Predictions of a model fitted to DFT for known or invented materials:

crystal; method; remark; mass density ρ_m [g cm⁻³]
Hf16.5La11.4Al8.8O63.3 glass; ML-r²SCAN+rVV10; a learned potential made the glass; 7.1
Sn20.8Ti17.7O30.8N30.8 glass; ML-r²SCAN+rVV10; a learned potential made the glass; 5.5
amorphous Ta55Hf29Al16 oxide; ML-r²SCAN+rVV10; a learned potential made the glass; 7.6
Lu22.4La17.6O60 glass; ML-r²SCAN+rVV10; a learned potential made the glass; 7.8
Hf13.3Al13Ta7.9O65.8 glass; ML-r²SCAN+rVV10; a learned potential made the glass; 7.2
Hf11.6Al11Zr6.2Ta5.5O65.8 glass; ML-r²SCAN+rVV10; a learned potential made the glass; 6.9
amorphous Fe65Co30Ta5; ML-r2SCAN; a learned potential made the glass; 8.7
amorphous As37Ga11In10Se42; ML-r²SCAN+rVV10; a learned potential made the glass; 4.9
Ta21.7Si5.2B2.4Sr1.2O69.5 glass; ML-r²SCAN+rVV10; a learned potential made the glass; 6.2
germanium-tellurium-selenium glass (28 at.% Ge, 34 at.% Te and 38 at.% Se); ML-r²SCAN+rVV10; a learned potential made the glass; 4.8
Hf28.2Y6.2O65.6 glass; ML-r²SCAN+rVV10; a learned potential made the glass; 8.8
amorphous Sb34Ge7Se59; ML-r²SCAN+rVV10; a learned potential made the glass; 5.0
amorphous Hf41Ba23Si20Al16 oxide; ML-r²SCAN+rVV10; a learned potential made the glass; 6.0
amorphous Bi34W33La25Te8 oxide; ML-r²SCAN+rVV10; a learned potential made the glass; 6.9
Zn18.1Si12In6.6Ga4.5O58.8 glass; ML-r²SCAN+rVV10; a learned potential made the glass; 4.7
Si31.5Ga4.7O51N12.8 glass; ML-r²SCAN+rVV10; a learned potential made the glass; 2.7